Read every value below as a machine-learned estimate of what the stated method would give, not as a calculation or measurement. Some random noise has been added.

For a system consisting of interstitial Ru and W at a site normally held by Ge in adjacent positions in the Ge (Fd-3m) lattice, the ML-estimated HSE06 association energy (energy released on pairing, with all species neutral) is 1.97 eV.
The entry for Cu on a host lattice site directly beside substitutional S in silicon records the ML-estimated HSE06 neutral-state binding energy as 2.39 eV.
Checked the ML-estimated HSE06 association energy (energy released on pairing, with all species neutral) for a complex of Zn at a site normally held by Si and Al occupying one Si site at nearest-neighbour separation in silicon and got 0.8 eV.
Based on ML-estimated HSE06, the binding energy (drop in energy from two distant neutral defects to one neutral pair) for germanium with Cr on the Ge sublattice sitting right next to a single Na atom replacing Ge is estimated at 1.5 eV.
System: a single Ti atom replacing Ge in the first coordination shell of H substituting for Ge in Ge (remark: all defects neutral); functional: ML-estimated HSE06; defect-defect binding energy: about 1.4 eV.
